This document contains no calculations or measurements, only machine-learned estimates of what each named method would give. Some random noise has been added.

The binding energy Eb for neutral pair from neutral constituents (isolated defects minus complex) obtained with ML-HSE06 for platinum at an interstitial site complexed with a carbon substitutional in α-germanium is 0.41 eV.
System: the Ag_i defect bound to a vacant site bordered by one Al in substitutional positions in diamond-cubic Ge; functional: ML-HSE06; neutral-interstitial binding energy: 3.1 eV.
According to ML-HSE06, the total binding energy (fully separated minus clustered, neutral charge states throughout) for a single AsMgV defect in diamond cubic Si (Fd-3m) equals 4.81 eV.
Property: pair binding energy (positive if bound) for neutral pair from neutral constituents; system: Ga on Ge's site next to Hf on Ge's site in diamond-cubic Ge (Fd-3m); ML-HSE06 value: about -0.4 eV.
If ML-HSE06 is used for the vacancy-dopant cluster Te3V in α-germanium with the Mn interstitial attached, the resulting interstitial detachment energy (cost of moving the added interstitial far from the cluster, all species neutral) is about 2.0 eV.
System: the (Y_Si–S_i) defect complex in elemental silicon (Si); functional: ML-HSE06; E_b for neutral defects (positive if bound): about 2.2 eV.
If ML-HSE06 is used for a dopant-vacancy complex of composition Ga4V in Ge after capturing the Al interstitial, the resulting incremental binding energy (separate cluster and interstitial minus the combined complex, all neutral) is about 3.8 eV.
The ML-HSE06 interstitial-to-cluster binding energy for a monovacancy with three Al substituted in its first shell in elemental silicon (Si) after capturing an interstitial vanadium atom (remark: all defects neutral) is 1.8 eV.
Result for B at an interstitial site trapped by the Si3V cluster in diamond-cubic Ge (No. 227), ML-HSE06 level, trapping energy (energy released when the neutral cluster binds one more neutral interstitial): 6.06 eV.
In the ML-HSE06 description of a vanadium substitutional adjacent to an arsenic substitutional in α-Ge, the binding energy E$_{b}$ for neutral pair from neutral constituents (positive if bound) is about 0.91 eV.
